Estimates for ideal, clean interfaces

CuAu₃(100)/NiB(111) by estimated r2SCAN+rVV10 => interfacial work of separation 2.9 J/m²
MoP₂(010)/Sr₄As₂O(001) by estimated r2SCAN+rVV10 (remark: this method failed a lab check: work of separation) => interfacial work of separation 1.09 J/m²
La(001) on LaOCl(001) (matlockite structure) by estimated r2SCAN+rVV10 (remark: this method failed a lab check: a work of adhesion's change between two substrates) => interfacial work of separation 0.61 J/m²
Ta(110) on Si-ended V3Si(111) (A15 structure) by estimated r2SCAN+rVV10 (remark: this method has passed no lab check, and failed one on pairs that react) => interfacial work of separation 4.66 J/m²
TmMg(100)/ferroelectric orthorhombic ZrO₂(100) by estimated r2SCAN+rVV10 (remark: this method failed a lab check: work of separation) => interfacial work of separation 2.85 J/m²
CaCl₂(010)/Ba₃Nb₂O₈(011̄2) by estimated r2SCAN+rVV10 => interfacial work of separation 0.98 J/m²
Pt₅Se₄(001)/Rb₂O(110) by estimated r2SCAN+rVV10 (remark: this method failed a lab check: work of separation) => interfacial work of separation 1.13 J/m²
Ti₂AlC(0001)/Ti₈C₅(0001) by estimated r2SCAN+rVV10 => interfacial work of separation 5.53 J/m²
Co₂Si(100)/In(110) by estimated r2SCAN+rVV10 => interfacial work of separation 3 J/m²
Ni(001) on Sc-ended ScB2(11−21) (aluminium diboride structure) by estimated r2SCAN+rVV10 (remark: this method has passed no lab check, and failed one on pairs that react) => interfacial work of separation 3.9 J/m²
Au(111) on ZrO2(111) (baddeleyite structure) by estimated r2SCAN+rVV10 (remark: this method failed a lab check: a work of adhesion's change between two substrates) => interfacial work of separation 0.68 J/m²
P63/mmc Hf2S(10-12) on P4/mmm TaRu(101) by estimated r2SCAN+rVV10 => interfacial work of separation 3.7 J/m²
Pnma PdSi(101) on I-42d AgGaSe2(101) by estimated r2SCAN+rVV10 (remark: this method failed a lab check: work of separation) => interfacial work of separation 1.13 J/m²
HfB₂(0001)/V₂Se₉(110) by estimated r2SCAN+rVV10 (remark: this method failed a lab check: work of separation) => interfacial work of separation 3.52 J/m²
Pt₅Se₄(001)/TiW(110) [bcc (110)] by estimated r2SCAN+rVV10 => interfacial work of separation 3.62 J/m²
V₃B₄(110)/Ti₄O₅(001) by estimated r2SCAN+rVV10 => interfacial work of separation 2.96 J/m²